Machine-learning estimates, not calculations

surrogate HSE06 predicts that the (Sr(Zr)–Si(O)) defect complex in monoclinic ZrO2 (remark: shallow levels aren't counted) has a (0/-) thermodynamic transition level above the valence band edge of 3.36 eV.
ML-estimated HSE06 gives the (Cr(i)–P(Hf)) defect complex in baddeleyite-type HfO2 (remark: shallow levels aren't counted) a (3-/4-) thermodynamic transition level above the valence band edge of 5.61 eV.
ML-predicted HSE06 gives the (v(Si)–Lu(Si)) defect complex in α-quartz SiO2 (remark: shallow levels aren't counted) a (0/-) thermodynamic transition level above the valence band edge of 2.18 eV.
surrogate HSE06 predicts that the (v(Al)–v(Al)) defect complex in theta-Al2O3 (remark: shallow levels aren't counted) has a (-/2-) thermodynamic transition level above the valence band edge of 1.56 eV.
ML-HSE06 gives the (Se(N)–Ga(Si)) defect complex in beta-Si3N4 (remark: shallow levels aren't counted) a (+/0) thermodynamic transition level above the valence band edge of 0.17 eV.
surrogate HSE06 gives Te on Si's site next to Ti on Si's site in 4H-SiC (P63mc) (remark: shallow levels aren't counted) a (2+/+) thermodynamic transition level above the valence band edge of 1.99 eV.
ML-HSE06 gives As on Ga's site next to interstitial C in beta-Ga2O3 (C2/m) (remark: shallow levels aren't counted) a (2+/+) thermodynamic transition level above the valence band edge of 2.47 eV.
ML-HSE06 predicts that O on N's site next to Zr on B's site in h-BN (P63/mmc) (remark: shallow levels aren't counted) has a (-/2-) thermodynamic transition level above the valence band edge of 5.31 eV.
ML-predicted HSE06 gives the (Ti(Ga)–Se(As)) defect complex in gallium arsenide GaAs (remark: shallow levels aren't counted) a (2+/+) thermodynamic transition level above the valence band edge of 0.15 eV.
ML-estimated HSE06 gives In on Al's site next to Mn on Al's site in wurtzite AlN (P63mc) (remark: shallow levels aren't counted) a (0/-) thermodynamic transition level above the valence band edge of 2.38 eV.